formula & theory & result \\
\hline
interface of Ga$_{0.875}$Al$_{0.125}$Sb with Ga$_{0.5625}$In$_{0.4375}$Sb on InP(001) & ML-HSE06 + spin-orbit coupling & estimated band gap of Al$_{0.125}$Ga$_{0.875}$Sb 0.75 eV \\
interface of GaAs with In$_{0.75}$Ga$_{0.25}$As$_{0.3125}$P$_{0.6875}$ on InP(001) & ML-HSE06 + spin-orbit coupling & estimated band gap of GaAs 0.65 eV \\
interface of Hg$_{0.1875}$Mg$_{0.8125}$S$_{0.4375}$Se$_{0.1875}$Te$_{0.375}$ with In$_{0.125}$Al$_{0.6875}$Ga$_{0.1875}$As$_{0.6875}$Sb$_{0.3125}$ on Zn$_{0.25}$Cd$_{0.75}$Se(001) & ML-HSE06 + spin-orbit coupling & estimated band gap of Hg$_{0.1875}$Mg$_{0.8125}$S$_{0.4375}$Se$_{0.1875}$Te$_{0.375}$ 2.01 eV \\
interface of GaP$_{0.6875}$As$_{0.3125}$ with AlP$_{0.1875}$As$_{0.8125}$ on GaAs(001) & ML-HSE06 + spin-orbit coupling & estimated band gap of GaAs$_{0.3125}$P$_{0.6875}$ 1.66 eV \\
Si0.6875Ge0.28125Sn0.03125/Si on Si(001) & ML-HSE06 + spin-orbit coupling & estimated band gap of Si$_{0.6875}$Ge$_{0.28125}$Sn$_{0.03125}$ 0.78 eV \\
interface of In$_{0.0625}$Al$_{0.9375}$As$_{0.25}$Sb$_{0.75}$ with Hg$_{0.4375}$Cd$_{0.0625}$Mg$_{0.5}$S$_{0.4375}$Te$_{0.5625}$ on In$_{0.875}$Ga$_{0.125}$As(110) & ML-HSE06 + spin-orbit coupling & estimated band gap of In$_{0.0625}$Al$_{0.9375}$As$_{0.25}$Sb$_{0.75}$ 1.41 eV \\
interface of Al$_{0.6875}$In$_{0.3125}$As with Ga$_{0.5}$Al$_{0.5}$P on Ge(001) & ML-HSE06 + spin-orbit coupling & estimated band gap of In$_{0.3125}$Al$_{0.6875}$As 1.79 eV \\
GaAs0.125Sb0.875/Al0.25Ga0.75As0.125Sb0.875 on CdTe(001) & ML-HSE06 + spin-orbit coupling & estimated band gap of GaAs$_{0.125}$Sb$_{0.875}$ 0.131 eV \\
Al0.1875Ga0.8125Sb/AlAs0.1875Sb0.8125 on InAs(001) & ML-HSE06 + spin-orbit coupling & estimated band gap of Al$_{0.1875}$Ga$_{0.8125}$Sb 0.81 eV \\
interface of InSb$_{0.8125}$As$_{0.1875}$ with ZnTe$_{0.6875}$Se$_{0.3125}$ on GaAs(001) & ML-HSE06 + spin-orbit coupling & estimated band gap of InAs$_{0.1875}$Sb$_{0.8125}$ 0.076 eV \\
interface of InP$_{0.375}$As$_{0.625}$ with In$_{0.625}$Al$_{0.375}$As$_{0.875}$Sb$_{0.125}$ on In$_{0.75}$Al$_{0.25}$As(001) & ML-HSE06 + spin-orbit coupling & estimated band gap of InAs$_{0.625}$P$_{0.375}$ 0.67 eV \\
GaAs0.125Sb0.875/Al0.625Ga0.375As on GaAs(110) & ML-HSE06 + spin-orbit coupling & estimated band gap of GaAs$_{0.125}$Sb$_{0.875}$ 0.379 eV \\